Estimates, from a fitted model

Table. ML-estimated atomic volume [Å³].
CoTeO3F: 12.71
Dy2Zn15Ge2: 16.52
Zn3BiN [Pm-3m, cubic]: 16.66
Yb4Sn6Rh7 [Im-3m, cubic]: 18.62
GaHBr2: 25.7
CuTi2Co2O8: 10.56
Li3InB2S6: 18.71
Sr4B2Cu2CdO10: 12.84
CuCo2Sn2O7F2: 11.45
Ho2CdCrN6: 12.50
Mg0.24Mn2.76As: 14.50
SrAl2Sn2: 27.7
TmPbCr2O8: 13.98
RbKCrO4: 17.98
KDy2CuSe4: 25.4
AuMoSi [P63/mmc]: 15.09
SeI3Pb3Cl: 34.3
KTaGe2S7: 24.5
TbV0.92P0.08O4: 13.48
K2Ba12As7: 37.1
Gd2PbO5: 14.58
RbGeBiSe4: 30.6
Cs3Er(PO4)2: 17.66
Zn4SiS6: 19.83
H7PbC3I0.25Br1.75NO2: 13.51
BiH10O6I5N2: 17.05
Na7Ge13: 23.3
Ce3Ni4Sn13: 22.5
La2NiSe4: 24.1
V2ZnCl12: 26.1
Rb3Si3SnO9F [C2/m, monoclinic]: 15.47
Sr2Si2Al2O9 [Pbcn, orthorhombic]: 12.35